Machine-learning estimates, not calculations

- tetragonal Hf<sub>3</sub>Si<sub>2</sub>(100)/monoclinic ScTaO<sub>4</sub>(010): ML-r²SCAN+rVV10 (remark: this method failed a lab check: work of separation) separation work 1.98 J m⁻²
- CrB-type TaB(111)/trigonal CaMg<sub>2</sub>Bi<sub>2</sub>(10-11): ML-r²SCAN+rVV10 (remark: this method failed a lab check: work of separation) separation work 1.64 J m⁻²